ML estimates for possibly hypothetical materials.

Formula & Space group & Functional & Static dielectric constant κ \\
\hline
Sr$_{3}$Mg$_{2}$O$_{5}$ & Immm, no. 71 & ML-r2SCAN & 15 \\
Na$_{2}$NiW$_{2}$O$_{8}$ & P2, no. 3 & ML-r2SCAN+U, with HSE06's ε∞ & 12 \\
Sr$_{9}$SnGe$_{2}$Te$_{12}$ & P$\bar{3}$, no. 147 & ML-r2SCAN and r2SCAN+rVV10 & 17 \\
ordered Rb$_{0.25}$K$_{0.75}$Cu$_{3}$Se$_{2}$ & P2$_{1}$, no. 4 & ML-r2SCAN & 14 \\
CsAlTeS & P3$_{1}$, no. 144 & ML-r2SCAN+rVV10 & 7 \\
ZnNiO$_{2}$ & R$\bar{3}$m, no. 166 & ML-r2SCAN+U & 17 \\
K$_{2}$S & Fm$\bar{3}$m, no. 225 & ML-HSEsol & 5.5 \\
BaTi$_{4}$(AsO$_{4}$)$_{6}$ & Pmmn, no. 59 & ML-r2SCAN & 15 \\